Predictions of a model fitted to DFT for real and hypothetical materials (not simulated directly)

formula; symmetry; theory; electron band mass [mₑ]
rhombohedral Ba3AgHoO6; R-3c; ML-r2SCAN; 5
orthorhombic KSrNb2O6Cl; Immm; ML-r2SCAN; 0.7
monoclinic Rb3Yb2DyC6O18; C2/c; ML-r2SCAN; 44
orthorhombic K2MoSe4; Pnma; ML-r²SCAN+rVV10; 1.0
RbIH; P1; ML-r²SCAN+rVV10; 0.5
triclinic RbCrSn2Cl8; P-1; ML-r²SCAN+U+rVV10; 8
SrSi7P10; P1; ML-r2SCAN; 0.4
hexagonal Cs20Rb5Na5As6N4; P-6m2; ML-r²SCAN+rVV10; 0.3
tetragonal Li5SbTe; I41md; ML-r²SCAN+rVV10; 0.4
triclinic KTaH2Cl8; P-1; ML-r²SCAN+rVV10; 5
(NH4)2MoS4; Pnma; ML-r²SCAN+rVV10; 1.5
monoclinic niobium pentoxide; C2; ML-r2SCAN; 1.3
triclinic C12H10CuBrN4; P-1; ML-r²SCAN+rVV10; 5
tetragonal magnesium fluoride; P42/mnm; ML-r²SCAN+U; 0.5
tetragonal EuHI; P4/nmm; ML-r²SCAN+rVV10; 0.6
tetragonal RbAgI2; I4/mcm; ML-r²SCAN+rVV10; 0.3
monoclinic C8Li20SnO4P2S4; P21/c; ML-r²SCAN+rVV10; 1.2
monoclinic CdAl16Sn7O32; Pm; ML-r2SCAN; 1.1
monoclinic C13H13CuN3O3; P21; ML-r²SCAN+rVV10; 21
orthorhombic Li2HfWN4; Pmn21; ML-r2SCAN; 1.3
Cu2GaBSe4; I-4; ML-r²SCAN, without spin-orbit coupling, over all directions; 0.15
monoclinic C6H18N2O6Se2Zn; C2/c; ML-r²SCAN+rVV10; 4
triclinic AuS2Cl2; P-1; ML-r²SCAN+rVV10; 1.2
monoclinic Cs2KInI4; P2/m; ML-r²SCAN+rVV10; 0.6
trigonal RbNbBi6O12; P32; ML-r2SCAN; 1.0
K4Rb3NaV8O24; C2/c; ML-r2SCAN; 17
Na3Cr3Pt6Se5S7; P1; ML-r²SCAN+rVV10; 2.0
orthorhombic TiPbGe2O6; Cmcm; ML-r2SCAN; 1.9
rhombohedral LaGa3(BO3)4; R32; ML-r2SCAN; 2.7
Na2MnTe2; Ibam; ML-r²SCAN+rVV10; 2.2
monoclinic NaCa3MgTiCuSe7; C2/c; ML-r²SCAN+rVV10; 1.4
monoclinic Ra3Hf2O7; C2/m; ML-r2SCAN; 0.6